Surrogate-model predictions for real and hypothetical materials (not first-principles results).

1. amorphous In31Sb20S49: ML-r2SCAN+rVV10 (remark: a learned potential made the glass) Young's modulus 36 GPa
2. amorphous Zr58Ta26La16 oxide: ML-r2SCAN+rVV10 (remark: a learned potential made the glass) Young's modulus 116 GPa
3. Ti<sub>0.62</sub>Hf<sub>0.29</sub>Lu<sub>0.09</sub>O<sub>1.955</sub> glass: ML-r2SCAN+rVV10 (remark: a learned potential made the glass) Young's modulus 130 GPa
4. amorphous Cu62Ni38: ML-r2SCAN meta-GGA (remark: a learned potential made the glass; the modulus is about 15% above a fully relaxed glass's) Young's modulus 101 GPa
5. amorphous Si59Zr41 oxide: ML-r2SCAN+rVV10 (remark: a learned potential made the glass) Young's modulus 79 GPa
6. In–S glass (10 at.% In and 90 at.% S): ML-r2SCAN+rVV10 (remark: a learned potential made the glass) Young's modulus 14 GPa
7. In–Se glass (25 at.% In and 75 at.% Se): ML-r2SCAN+rVV10 (remark: a learned potential made the glass) Young's modulus 24 GPa
8. Ge<sub>0.29</sub>Se<sub>0.28</sub>S<sub>0.43</sub> glass: ML-r2SCAN+rVV10 (remark: a learned potential made the glass) Young's modulus 14 GPa
9. SiMgO<sub>x</sub>N<sub>y</sub> glass (Si:Mg = 76:24, O:N = 83:17): ML-r2SCAN+rVV10 (remark: a learned potential made the glass) Young's modulus 101 GPa
10. amorphous Lu56Ta44 oxynitride with 24% N: ML-r2SCAN+rVV10 (remark: a learned potential made the glass) Young's modulus 123 GPa
11. Ga<sub>0.39</sub>Sn<sub>0.38</sub>Zn<sub>0.13</sub>Si<sub>0.1</sub>O<sub>1.675</sub> glass: ML-r2SCAN+rVV10 (remark: a learned potential made the glass) Young's modulus 115 GPa
12. amorphous Zr67Al18Ga15 oxide: ML-r2SCAN+rVV10 (remark: a learned potential made the glass) Young's modulus 139 GPa
13. Ga<sub>0.26</sub>P<sub>0.28</sub>Te<sub>0.46</sub> glass: ML-r2SCAN+rVV10 (remark: a learned potential made the glass) Young's modulus 30 GPa
14. amorphous Al57P31Co12 oxide: ML-r2SCAN+rVV10 (remark: a learned potential made the glass) Young's modulus 97 GPa
15. amorphous Si43S11Se46: ML-r2SCAN+rVV10 (remark: a learned potential made the glass) Young's modulus 23 GPa
16. amorphous In14Sb9Te77: ML-r2SCAN+rVV10 (remark: a learned potential made the glass) Young's modulus 22 GPa